To the reader: each result here is what a machine-learned model estimates the named functional would give, not a calculation or measurement. Some random noise has been added.

With surrogate r2SCAN, the minimum segregation energy (interface minus semiconductor interior, at the most favourable site) for an interstitial N atom in the interfacial region of W (bcc)/SiGe(110) (remark: an idealized interface) is about -1.7 eV.
The surrogate HSE06 complex binding energy (sum of the two neutral formation energies minus that of the neutral pair) for the first-neighbour pair formed by an extra W atom between lattice sites and a single P atom replacing Te in zinc-blende ZnTe is 2.1 eV.
For a defect pair in SiGe with an extra Zn atom between lattice sites next to the Sn-on-Si substitution (remark: all defects neutral), surrogate HSE06 gives the pairwise binding energy as 0.2 eV.
Question: For Na on the Ga sublattice paired with a single Li interstitial at nearest-neighbour distance in GaN, what is the neutral-state binding energy in surrogate HSE06? Answer: 3.27 eV.
[surrogate r2SCAN+rVV10] The relaxed adhesion energy (work per area to split the interface, minimized over which surface keeps the impurity) for a layer of Ni(111) on a substrate of zircon-type ZrSiO4(101) with C at 2/3 monolayer coverage sandwiched between them (remark: this method failed a lab check: a work of adhesion's change between two substrates) is 0.76 J/m2.
If you need the trap binding energy (last interstitial only, all species neutral, positive if trapped) for the defect in Ge made by adding one Ag atom in an interstitial position to the vacancy-centred Mg2V cluster, surrogate HSE06 gives 2.5 eV.
Method: surrogate r2SCAN; property: work of separation after relaxation; structure: the Rh(001)-on-LaAlO3(10-10) (rhombohedral perovskite structure) interface carrying B at an areal density of 7.1 nm^-2 (remark: not checked against measurements); value: 1.0 J/m².
Within the surrogate r2SCAN approximation, the segregation energy for C occupying one Si site at the junction of Fe3Si and Si(111) (remark: an idealized interface) takes the value 0.9 eV.
When the Au interstitial at the junction of Rh and Ge(110) (remark: an idealized interface) is treated with surrogate r2SCAN, the dopant segregation energy (best interface site relative to the semiconductor interior, negative if the interface is preferred) is -2.4 eV.
When the C interstitial at the junction of TaC and SiGe(001) (remark: an idealized interface) is treated with surrogate r2SCAN, the segregation energy (best interface site versus semiconductor bulk, negative values favour pile-up) is -2.79 eV.
Surrogate HSE06 neutral-state binding energy for a defect pair in ZnTe (F-43m) with one Cr atom in an interstitial position next to the Ta-on-Zn substitution: 2.0 eV.
Next is the Sb-on-Ge substitution at the boundary between Ge(001) and a film of Lu5Si3 (remark: an idealized interface), where surrogate r2SCAN puts the interface segregation energy at about -0.9 eV.
The film-substrate work of separation (including relaxation, with the impurity remaining on the surface where it is more stable) obtained with surrogate r2SCAN+rVV10 for the Pd(111)/tugarinovite-type MoO2(-101) junction incorporating O at a dose of 1.1e15 cm^-2 (remark: this method has passed no lab check, and failed one on pairs that react) is about 0.9 J/m².
Going by surrogate r2SCAN, the interfacial segregation energy (energy at the preferred interface site, taking the semiconductor interior as zero) for an interface between V3Ge and SiGe(110) containing Al at an interstitial site (remark: an idealized interface) should be -2.88 eV.
With the surrogate HSE06 functional, the binding energy (separated minus paired, all defects neutral) for interstitial Nb in the first coordination shell of the F-on-O substitution in HfSiO4 (I41/amd) works out to -0.13 eV.
